Compound, Space group, Case, Functional, Remark, Result
a-Co0.52P0.28B0.2, -, -, ML-r2SCAN meta-GGA, a learned potential made the glass; the modulus is about 15% above a fully relaxed glass's, modulus of elasticity 180 GPa
hexagonal SrPtO3, "P6_3mc, #186", -, ML-PBEsol+U, without LO-TO splitting, highest optical phonon frequency at Γ 638 1/cm
hexagonal BN(0001)/rhombohedral CuAlO2(01-12) heterostructure, -, -, ML-r²SCAN+rVV10 with HSE06 band edges, -, valence band discontinuity ΔE_v (positive if higher in BN) -0.99 eV
monoclinic Mg3Ti3O8, "C2/c, #15", -, ML-r²SCAN+U, -, m_e* 3.8 m_0
TiSi2(010) (C54 type) with an Au(001) overlayer, -, -, ML-r²SCAN+rVV10, this method failed a lab check, work of separation (WoS) 2.77 J m-2
aluminum containing dissolved platinum at 800 kelvin, -, -, ML-r2SCAN meta-GGA, -, free energy of solute segregation to grain boundaries -0.56 eV
Ga0.1875In0.8125As/In0.75Ga0.25As0.625P0.375 heterojunction (substrate: GaAs(001)), -, -, ML-HSE06+SOC, this method failed a lab check, valence band discontinuity ΔE_v (positive if higher in In0.8125Ga0.1875As) 0.23 eV
orthorhombic Ca2Fe3Co14Sb3P6, "Pmmn, #59", -, ML-HSE06 hybrid DFT, -, predicted E_gap 0.00 eV
Pd, -, dilute Mn solute, ML-r2SCAN meta-GGA, -, solution energy referenced to the solute's elemental chemical potential -1.64 eV
LaYCo2Zn, Imm2, -, ML-r2SCAN meta-GGA, -, bare plasma frequency ω_pl 2.51 eV
monoclinic LaBr2Cl, "Cm, #8", -, ML-r²SCAN+rVV10, -, mean κ_lat at room temperature with no phonon–isotope scattering (r2SCAN phonon BTE) 1.49 W/m·K
Al3Tl deposited on amorphous Al2O3, -, -, ML-r2SCAN meta-GGA, a learned potential made the glass; this method failed a lab check, effective work function of the metal on the dielectric 3.62 eV
triclinic Ca8TiSn7N16, "P1, #1", -, ML-r2SCAN meta-GGA, -, high-frequency dielectric constant 5.65
a-SiO2/a-HfO2 (oxide layer: 50% Ag + 50% Dy), -, -, ML-r2SCAN meta-GGA, a learned potential made the glass; this method failed a lab check; the HfO2 is largely crystalline, ΔV_T -0.835 V
trigonal KYSnF6, "P-31c, #163", -, ML-r²SCAN+rVV10, -, m_e* 1.01 m_0
tetragonal Ru2Ta(201) surface, "P4/m, #83", -, ML-DFT-LDA, -, electron work function 4.96 eV
orthorhombic LuAlO3(011) surface, "Imma, #74", from the bulk band edges, ML-r2SCAN meta-GGA, -, ionization potential 6.74 eV
Ni2BPRu4, Cm, -, ML-r2SCAN meta-GGA, -, predicted E_gap 0.00 eV
orthorhombic Hg2RhO4, "Pbam, #55", -, ML-r2SCAN meta-GGA, -, predicted E_gap 0.00 eV
amorphous Nb0.9Nd0.1O2.4 on GaN, -, -, ML-r²SCAN with hybrid band edges, a learned potential made the glass; this method failed a lab check; 4f levels left out, ΔE_c (Nb0.9Nd0.1O2.4 minus GaN) 0.89 eV
rhombohedral Hf3Sc3AlSe9, "R-3m, #166", -, ML-r²SCAN+rVV10, -, predicted E_gap 0.00 eV
trigonal Ge2Rh3Cu, "P-3m1, #164", -, ML-r2SCAN meta-GGA, -, bare plasma frequency ω_pl 4.43 eV
orthorhombic HfTiIr(110) surface, "Fmmm, #69", -, ML-r2SCAN meta-GGA, -, surface energy 2.28 J m-2
monoclinic BiFeO(001) surface, "P2/c, #13", -, ML-r²SCAN+rVV10, -, electron work function 4.21 eV
triclinic Ag2SnC2O6(OH)2, "P-1, #2", -, ML-r2SCAN meta-GGA, -, hole effective mass 7.5 m_0
tetragonal Ba10Zn9Ga20Sn5Au6, "P4/mmm, #123", -, ML-r2SCAN meta-GGA, -, bare plasma frequency ω_pl 3.52 eV
amorphous Si55Mg33Sr12 oxynitride with 12% N, -, -, ML-r2SCAN meta-GGA, a learned potential made the glass, formation energy per atom (ΔE_f) -2.75 eV per atom
monoclinic La2RhPt, "P2_1/m, #11", -, ML-r2SCAN meta-GGA, -, bare plasma frequency ω_pl 4.51 eV
rhombohedral La3SbSe3, "R3c, #161", -, ML-r²SCAN+rVV10, -, m_e* 0.57 m_0
NbS on β-Ga2O3(010), -, -, ML-r2SCAN meta-GGA, -, areal energy density of the interface 0.50 J m-2
WIr3 on AlGaN2(000-1), -, -, ML-r²SCAN with HSE06 band edges, this method failed a lab check, n-type barrier height 2.11 eV
triclinic C32H22Cd2N6Te14, "P-1, #2", -, ML-r²SCAN+rVV10, -, G-modulus 5.8 GPa